Estimates, from a fitted model

ML-estimated direct gap [eV]:
SeF6: 7.42
SbNO: 3.03
NaHo2Cu3O5: 3.51
CaPdO3: 2.04
Al4In5DyP10: 2.25
Sr2Cd2O7: 3.86
Rb2BaPtC8: 2.67
Te0.9Rh0.1O2: 2.50
B0.9P0.1: 3.13
Bi(NO3)3: 4.02
Si0.0368Ni0.0092Ge0.945Sn0.009: 0.82
FeH6C2SeCl3: 3.19
EuPdCl4 (Pbcn, No. 60): 2.58
Mg2In4FeCuS10: 1.47
C0.6N0.4: 4.84
Ca4Nb2O9: 4.89